Wherever a method is named below, the value is a machine-learned estimate of what it would give, not a calculation or measurement. Some random noise has been added.

The pair binding energy for Bi occupying one Si site with interstitial vanadium as its nearest neighbour in SiGe (remark: all defects neutral), according to ML-estimated HSE06, is about 0.1 eV.
Next is the Ni_i defect bound to a vacancy with one B on neighbouring lattice sites in germanium (remark: all defects neutral), where ML-estimated HSE06 puts the binding energy of the added interstitial at about 3.4 eV.
Entry for Sb at a site normally held by Ge next to the B-on-Ge substitution in germanium: ML-estimated HSE06 neutral complex binding energy = 1.6 eV.
Estimated pairing energy (isolated neutral defects minus neutral pair, positive if bound) for Ti on a host lattice site paired with one Li atom in an interstitial position at nearest-neighbour distance in Si (Fd-3m) (ML-estimated HSE06): about 1.25 eV.
According to ML-estimated HSE06, the complex binding energy (sum of the two neutral formation energies minus that of the neutral pair) for SiGe with a single vanadium atom replacing Si sitting right next to Pd at a site normally held by Si equals 1.47 eV.
When a complex of N at a site normally held by Si and substitutional Na at nearest-neighbour separation in silicon is treated with ML-estimated HSE06, the binding energy (separated minus paired, all defects neutral) is 3.5 eV.
ML-estimated HSE06 stepwise interstitial binding energy for Si (Fd-3m) containing the Li interstitial attached to a vacancy decorated with three Mg on adjacent substitutional sites (remark: all defects neutral): 1.3 eV.
For a pair of adjacent defects in SiGe comprising an interstitial Mn atom and the S interstitial (remark: all defects neutral), we find the ML-estimated HSE06 pair binding energy to be 0.8 eV.
Estimated neutral binding energy (referenced to the two isolated neutral defects, positive if pairing is favoured) for a complex of Pd at an interstitial site and Hf occupying one Si site at nearest-neighbour separation in Si (ML-estimated HSE06): about 0.5 eV.
